Estimated by a model fitted to DFT

compound	method	ideal work of separation [J/m^2]
P4/mmm TiAl(101) on Fm-3m Co2MnSi(110)	ML-estimated r2SCAN+rVV10	4.14
tetragonal FeNi(100)/B2 NdCd(100)	ML-estimated r2SCAN+rVV10	3.36